Predictions of a model fitted to DFT for real and hypothetical materials.

compound  theory  remark  eWF [eV]
crystalline HfC on amorphous HfSiO4  ML-r2SCAN meta-GGA  a learned potential made the glass; this method failed a lab check  4.71
HfTi on a-ZrO2, interfacial oxygen 7 nm⁻²  ML-r2SCAN meta-GGA  a learned potential made the glass; this method failed a lab check  3.58
TlV on a-Al2O3, interfacial oxygen 7 nm⁻²  ML-r2SCAN meta-GGA  a learned potential made the glass; this method failed a lab check  4.78
largely disordered LaMo on a-Al2O3, interfacial oxygen 2 nm⁻²  ML-r2SCAN meta-GGA  a learned potential made the glass; this method failed a lab check  3.05
CoTi on a-SiO2  ML-r2SCAN meta-GGA  a learned potential made the glass; this method failed a lab check  3.73
IrZn on amorphous Al2O3 with 4.5 O/nm² between them  ML-r2SCAN meta-GGA  a learned potential made the glass; this method failed a lab check  5.09
Ta3Pt on a-HfO2, interfacial oxygen 2 nm⁻²  ML-r2SCAN meta-GGA  a learned potential made the glass; this method failed a lab check  3.91
iridium monosilicide on a-SiO2  ML-r2SCAN meta-GGA  a learned potential made the glass; this method failed a lab check  4.41
TaPt3 on a-Al2O3  ML-r2SCAN meta-GGA  a learned potential made the glass; this method failed a lab check  4.83
PbZr on amorphous Al2O3  ML-r2SCAN meta-GGA  a learned potential made the glass; this method failed a lab check  4.05
Ag3Sr on a-ZrO2  ML-r2SCAN meta-GGA  a learned potential made the glass; this method failed a lab check  3.56
Pd3Ni on amorphous ZrO2  ML-r2SCAN meta-GGA  a learned potential made the glass; this method failed a lab check  4.81
largely disordered MoTc on a-Al2O3, interfacial oxygen 7 nm⁻²  ML-r2SCAN meta-GGA  a learned potential made the glass; this method failed a lab check  5.08
crystalline vanadium carbide on a-Al2O3, interfacial oxygen 2 nm⁻²  ML-r2SCAN meta-GGA  a learned potential made the glass; this method failed a lab check  5.15
crystalline V3NbN4 on a-HfO2  ML-r2SCAN meta-GGA  a learned potential made the glass; this method failed a lab check  3.88
largely disordered Zn3Ir on a-HfO2, interfacial oxygen 7 nm⁻²  ML-r2SCAN meta-GGA  a learned potential made the glass; this method failed a lab check  4.81
largely disordered LaTi on amorphous HfSiO4 with 4.5 O/nm² between them  ML-r2SCAN meta-GGA  a learned potential made the glass; this method failed a lab check  3.57
crystalline NbSr on a-HfO2  ML-r2SCAN meta-GGA  a learned potential made the glass; this method failed a lab check  3.28
crystalline thallium on a-HfSiO4  ML-r2SCAN meta-GGA  a learned potential made the glass; this method failed a lab check  4.05
Ni3W on amorphous SiO2  ML-r2SCAN meta-GGA  a learned potential made the glass; this method failed a lab check  4.32
Ir3Ba on a-Al2O3  ML-r2SCAN meta-GGA  a learned potential made the glass; this method failed a lab check  3.45
IrRu on a-HfO2  ML-r2SCAN meta-GGA  a learned potential made the glass; this method failed a lab check  4.52
largely disordered PbRh on amorphous HfO2  ML-r2SCAN meta-GGA  a learned potential made the glass; this method failed a lab check  4.39
crystalline PtRu on amorphous ZrO2  ML-r2SCAN meta-GGA  a learned potential made the glass; this method failed a lab check  4.92